the Ni-Ir compound Ni11Ir (space group P4/mmm) was studied in ML-r2SCAN, where its highest magnetic moment on any atom equals 0.9 μ_B.
Within ML-r2SCAN+U, ordered Na0.5Li0.5CuO2 (space group P-3m1) is found to have a highest magnetic moment on any atom of 0.8 μ_B.
Within ML-r2SCAN+rVV10, FrCeZnSe3 (space group Cmcm) is found to have a highest magnetic moment on any atom of 1.0 μ_B.
Ac27Ir17Cu (space group P1) was studied in ML-r2SCAN, where its highest magnetic moment on any atom equals 0.05 μ_B.
Within ML-r2SCAN+U, Mg2Co3O5 (space group C2/m) is found to have a highest magnetic moment on any atom of 2.6 μ_B.
Within ML-r2SCAN, TlFe3La3 (space group P21/m) is found to have a highest magnetic moment on any atom of 2.8 μ_B.
Within ML-r2SCAN+rVV10, the chromium iron nickel selenide Cr8FeNi3Se20 (space group I222) is found to have a highest magnetic moment on any atom of 3.2 μ_B.
Within ML-r2SCAN+rVV10, Sr3Co3Cu3BiTe10 (space group R3m) is found to have a highest magnetic moment on any atom of 1.9 μ_B.
Within ML-r2SCAN+U, the chromium titanium lutetium oxide CrTi5Lu18O36 (space group P3) is found to have a highest magnetic moment on any atom of 2.6 μ_B.
the zinc nickel oxide ZnNi2O3 (space group Ama2) was studied in ML-r2SCAN+U, where its highest magnetic moment on any atom equals 1.7 μ_B.
the vanadium bismuth silicide VBi11Si24 (space group F222) was studied in ML-r2SCANh, where its highest magnetic moment on any atom equals 2.0 μ_B.
Within ML-r2SCANh, the calcium iron copper oxide CaFeCu2O4 (space group P2/m) is found to have a highest magnetic moment on any atom of 4 μ_B.